# Neural-network predictions for known or invented materials (not first-principles results)

ML-DFT (r2SCAN) gives Au4InSn12 (Im-3) a plasma energy of 3.56 eV. ML-r2SCAN with HSE06's shift predicts that a-Ti19.4Si14.6O62N4 (remark: a learned potential made the glass; this method failed a lab check) has an estimated band gap energy by the Tauc method of 4.06 eV. an ML model of a dielectric-dependent hybrid + SOC predicts that the Ag0.5K0.5NbO3–K0.5Ag0.5Ta0.75Sb0.25O3 heterointerface, coherently strained to (001)-oriented PbHf0.25Sn0.75O3 (remark: this method failed a lab check) has a VBM of K0.5Ag0.5NbO3 relative to K0.5Ag0.5Ta0.75Sb0.25O3 of 0.40 eV. ML-r2SCAN+rVV10 predicts that glassy Zr-Si-Sr-O (cation ratio Zr:Si:Sr = 81:14:5) (remark: a learned potential made the glass) has a material density of 5.01 g/cm^3. ML-hybrid DFT (HSE06) gives interstitial H in Zn3Mo2O9 (P21/m) (remark: further charges may be stable) a (0/+1) defect level above the top of the valence band of 3.33 eV. ML-r2SCAN+rVV10 with HSE06 band edges gives PdS2 monolayer on an AuAl2 (111) electrode (remark: this method failed a lab check) an n-type Schottky barrier of 0.65 eV. ML-DFT (r2SCAN) gives the a-SiO2/a-HfO2 heterostructure with a ternary oxide interlayer of 50 cation% Li and 50 cation% Mg (remark: a learned potential made the glass; this method failed a lab check; the HfO2 is largely crystalline) a gate threshold voltage shift of -0.658 V. ML-DFT (r2SCAN) predicts that the (211) surface of NdRu2N2 (I-43m) has a surface formation energy of 1.44 J/m2. ML-r2SCAN+rVV10 gives Ce6Si2S3N10O14 (P212121) an estimated band gap of 0.86 eV. ML-hybrid DFT (HSE06) predicts that amorphous Sb82Ta14Y4 oxynitride with 25% N (remark: a learned potential made the glass) has an estimated energy gap including band tails of 2.84 eV. ML-r2SCAN+rVV10 predicts that C6H10HgO2 (P21/c) has an effective hole mass of 3.20 m0. ML-DFT (r2SCAN) predicts that K4GeO3(NH2)2 (P21/c) has a conduction-band effective mass of 0.47 m0. ML-r2SCAN+rVV10 gives HfZr3B34 (R-3m) a shear modulus of 197 GPa. ML-hybrid DFT (HSE06) predicts that CsNaBa3PtHfTa2O13 (Cmcm) has an estimated band gap of 3.19 eV. ML-DFT (r2SCAN) predicts that Ca3YSc2Ag6 (Pm) has a shear modulus of 20.2 GPa. ML-r2SCAN+rVV10 predicts that the (01-13) surface of Sn2Nb3Mo4 (P-3m1) has a workfunction of 4.34 eV.